Estimates, from a fitted model

Keep in mind that the ML-estimated formation enthalpy of Co4F is -0.57 eV per atom.
Keep in mind that the ML-estimated formation enthalpy of W3GaNb33Y2 is -0.04 eV per atom.
Keep in mind that the ML-estimated formation enthalpy of MgSrO2 is -3.06 eV per atom.
Keep in mind that the ML-estimated formation enthalpy of Mn6MgSr2Ge5O19 is -2.30 eV per atom.
Keep in mind that the ML-estimated formation enthalpy of Co4C3 is 0.13 eV per atom.
Keep in mind that the ML-estimated formation enthalpy of Eu0.9Ba0.1O is -3.15 eV per atom.
Keep in mind that the ML-estimated formation enthalpy of Ce2Sb6S13 is -0.60 eV per atom.
Keep in mind that the ML-estimated formation enthalpy of AlSr is -0.31 eV per atom.
Keep in mind that the ML-estimated formation enthalpy of NdPSe4 is -0.76 eV per atom.
Keep in mind that the ML-estimated formation enthalpy of Y4C3 is -0.51 eV per atom.
Keep in mind that the ML-estimated formation enthalpy of Cs2Se is -1.35 eV per atom.
Keep in mind that the ML-estimated formation enthalpy of Gd2Eu3Te12 is -1.16 eV per atom.